A fitted model's guesses for possibly hypothetical materials

Na6Tl2Ni9Pd3Pt4S24 in #8 by ML-r2SCAN => elastic constant (C12) 34 GPa